Surrogate-model predictions

At the ML-estimated r²SCAN+rVV10 level, Pnma PdSi(011) on P6/mmm ZrB2(11-20) shows a separation work of 3.83 J/m^2.
According to ML-estimated r²SCAN+rVV10, a cubic Rh(111)/cubic La(111) junction has a separation work of 4.38 J/m^2.
At the ML-estimated r²SCAN+rVV10 level, a Ti(0001) coating on ZrO2(110) (polar orthorhombic hafnia structure) (remark: this method failed a lab check: a work of adhesion's change between two substrates) shows an ideal work of separation (W_sep) of 2.65 J/m^2.
According to ML-estimated r²SCAN+rVV10, I4/mmm NbGa3(112) on Fd-3m LuIr2(110) has a separation work of 3.74 J/m^2.